Values estimated by a neural network for possibly hypothetical materials

We ran ML-DFT-r2SCAN on Sb2As3Pd4Au3 (space group Pmm2) and found that its predicted band gap is 0.00 eV.
We ran ML-r2SCAN+rVV10 with HSE06 band edges on cubic ScPd3(100) on hexagonal MnTe(10-12) (remark: this method failed a lab check) and found that its electron barrier is 0.68 eV.